Machine-learning estimates, not calculations

{"formula": "monoclinic zirconium(IV) oxide", "case": "silicon atom occupying a zirconium lattice site neighboring the nitrogen interstitial (Si(Zr)–N(i))", "xc": "estimated HSE06", "E_b for Si(Zr)^{0} + N(i)^{2-} ⇌ (Si(Zr)-N(i))^{2-} (energy cost of separating the pair) [eV]": 1.1}
{"formula": "wurtzite gallium mononitride", "sg": "P6_3mc", "case": "calcium atom occupying a gallium lattice site neighboring an antimony atom occupying a gallium lattice site (Ca(Ga)–Sb(Ga))", "xc": "ML-HSE06", "E_b for Ca(Ga)^{1-} + Sb(Ga)^{2+} ⇌ (Ca(Ga)-Sb(Ga))^{1+} (energy cost of separating the pair) [eV]": 0.93}
{"formula": "monoclinic HfO2", "sg": "P21/c", "case": "S on O's site next to interstitial C", "xc": "ML-HSE06", "E_b for neutral pair from neutral constituents (energy cost of separating the pair) [eV]": 0.96}